Machine-learning estimates for materials that may not exist (not first-principles results)

Calculations on a film of rhombohedral Al2O3 (01-12) on AlSb (100) with ML-r2SCAN+rVV10 with HSE06 band edges yield an E_v(film) - E_v(substrate) of -4.55 eV.
Calculations on a film of InGaO3 (0001) on NaScO2 (10-14) with ML-r2SCAN+rVV10 with HSE06 band edges yield an E_v(film) - E_v(substrate) of -1.16 eV.
With ML-r2SCAN+rVV10 with HSE06 band edges, we obtain for a film of Bi2O2S (011) on In4Sn3O12 (01-1) an E_v(film) - E_v(substrate) of 2.01 eV.
With ML-r2SCAN+rVV10 with HSE06 band edges, we obtain for a film of CaZnF4 (112) on LaRhO3 (001) an E_v(film) - E_v(substrate) of -4.08 eV.
With ML-r2SCAN+rVV10 with HSE06 band edges, we obtain for F-43m GaSb(100) on R-3c IrF3(10-14), fit 2 an E_v(film) - E_v(substrate) of 0.95 eV.
Calculations on I-42d ZnSnP2(100) on C2/c Li3TaO4(001) with ML-r2SCAN+rVV10 with HSE06 band edges yield an E_v(film) - E_v(substrate) of 2.91 eV.
Calculations on a film of Sr3P4 (100) on orthorhombic SrZrO3 (001) with ML-r2SCAN+rVV10 with HSE06 band edges yield an E_v(film) - E_v(substrate) of 3.30 eV.
With ML-r2SCAN+rVV10 with HSE06 band edges, we obtain for a film of La2GeI2 (0001) on Sb2Se3 (100) an E_v(film) - E_v(substrate) of 0.26 eV.
With ML-r2SCAN+rVV10 with HSE06 band edges, we obtain for a film of GaP (111)B on BaF2 (111) an E_v(film) - E_v(substrate) of 5.05 eV.
Calculations on a film of BeSe (110) on Cs2S (001), fit 2 with ML-r2SCAN+rVV10 with HSE06 band edges yield an E_v(film) - E_v(substrate) of -1.77 eV.
Calculations on a film of 6H SiC (10-10) on AlAs (110) with ML-r2SCAN+rVV10 with HSE06 band edges yield an E_v(film) - E_v(substrate) of -0.49 eV.
Calculations on a film of NaHoS2 (10-14) on Ba3SiO5 (001) with ML-r2SCAN+rVV10 with HSE06 band edges (remark: 4f levels left out) yield an E_v(film) - E_v(substrate) of -0.34 eV.
With ML-r2SCAN+rVV10 with HSE06 band edges, we obtain for a film of KCl (100) on Sc2Se3 (001) an E_v(film) - E_v(substrate) of -3.28 eV.
With ML-r2SCAN+rVV10 with HSE06 band edges, we obtain for a film of FeSe2 (001) on MnF2 (100) an E_v(film) - E_v(substrate) of 1.70 eV.
With ML-r2SCAN+rVV10 with HSE06 band edges, we obtain for a film of Si2CN4 (100) on Ba2ZnO3 (001) an E_v(film) - E_v(substrate) of -0.04 eV.
With ML-r2SCAN+rVV10 with HSE06 band edges, we obtain for a film of KMgF3 (100) on Bi2Se3 (0001) an E_v(film) - E_v(substrate) of -3.23 eV.
Calculations on a film of hexagonal BN (0001) on CdSiAs2 (110) with ML-r2SCAN+rVV10 with HSE06 band edges yield an E_v(film) - E_v(substrate) of -1.58 eV.
With ML-r2SCAN+rVV10 with HSE06 band edges, we obtain for a film of Ca3Ti2O7 (110) on Rb2Se (111) an E_v(film) - E_v(substrate) of -1.94 eV.
With ML-r2SCAN+rVV10 with HSE06 band edges, we obtain for a film of Cu2CdSnS4 (001) on Y2GeO5 (10-1) an E_v(film) - E_v(substrate) of 2.94 eV.
Calculations on F-43m CdS(110) on P-3m1 BaMg2Sb2(0001), fit 2 with ML-r2SCAN+rVV10 with HSE06 band edges yield an E_v(film) - E_v(substrate) of -1.29 eV.
With ML-r2SCAN+rVV10 with HSE06 band edges, we obtain for Cmcm Sr3Sn2O7(100) on F-43m AlSb(100) an E_v(film) - E_v(substrate) of -3.50 eV.
With ML-r2SCAN+rVV10 with HSE06 band edges, we obtain for a film of Ca2Ta2O7 (100) on GeSb2Te4 (0001) an E_v(film) - E_v(substrate) of -1.37 eV.
Calculations on Fd-3m MgAl2O4(110) on Fm-3m PbSe(100) with ML-r2SCAN+rVV10 with HSE06 band edges yield an E_v(film) - E_v(substrate) of -3.43 eV.
With ML-r2SCAN+rVV10 with HSE06 band edges, we obtain for a film of SrCN2 (01-12) on ThOSe (001) an E_v(film) - E_v(substrate) of -0.07 eV.
With ML-r2SCAN+rVV10 with HSE06 band edges, we obtain for R-3m Ge4As2Te7(0001) on Fd-3m Si(110), fit 3 an E_v(film) - E_v(substrate) of 0.62 eV.
Calculations on I-42m Cu2HgGeS4(001) on R-3m SmSI(0001) with ML-r2SCAN+rVV10 with HSE06 band edges (remark: 4f levels left out) yield an E_v(film) - E_v(substrate) of 1.52 eV.
Calculations on a film of Mg2V2O7 (010) on ScTaO4 (110) with ML-r2SCAN+rVV10 with HSE06 band edges yield an E_v(film) - E_v(substrate) of -0.51 eV.
Calculations on a film of SrHfO3 (010) on PbSe (100) with ML-r2SCAN+rVV10 with HSE06 band edges yield an E_v(film) - E_v(substrate) of -2.91 eV.
With ML-r2SCAN+rVV10 with HSE06 band edges, we obtain for R-3m RbSmSe2(10-11) on Pnma YScO3(001) (remark: 4f levels left out) an E_v(film) - E_v(substrate) of 1.39 eV.
With ML-r2SCAN+rVV10 with HSE06 band edges, we obtain for a film of KPrTe2 (10-14) on cubic C (110), fit 2 (remark: 4f levels left out) an E_v(film) - E_v(substrate) of 0.71 eV.
With ML-r2SCAN+rVV10 with HSE06 band edges, we obtain for a film of Si (111) on Sr2NI (0001) an E_v(film) - E_v(substrate) of 0.99 eV.
With ML-r2SCAN+rVV10 with HSE06 band edges, we obtain for a film of TbPO4 (110) on WSe2 (0001) (remark: 4f levels left out) an E_v(film) - E_v(substrate) of -3.81 eV.